Neural-network predictions for known or invented materials (not first-principles results)

formula  theory  density (d) [g/cm³]
glassy Si0.63Sr0.37O1.63  an ML model of a learned potential  3.18
amorphous 88.3SiO2–6.1Y2O3–5.6Al2O3 (mol%)  an ML model of a learned potential  2.51
glassy Ge27S52Sb11Te10  an ML model of a learned potential  3.57
glassy Ga7S35Se58  an ML model of a learned potential  3.47
glassy Si0.87Ti0.13OxNy (N/(N+O) = 0.14)  an ML model of a learned potential  2.44
glassy Si0.48Sc0.4Al0.12OxNy (N/(N+O) = 0.31)  an ML model of a learned potential  3.15
glassy Ga10Ge20Sb36Se34  an ML model of a learned potential  5.30
glassy Ga3Ge13Sb40Si44  an ML model of a learned potential  4.75